Properties predicted by machine learning for real and hypothetical materials (not calculations).

Tl(10-10) contact to 1L BiOBr / ML-r2SCAN+rVV10 with HSE06 band edges (remark: this method failed a lab check) / electron barrier height: -0.5 eV
Os(0001) contact to 1L GeSe / ML-r2SCAN+rVV10 with HSE06 band edges (remark: this method failed a lab check) / electron barrier height: 0.9 eV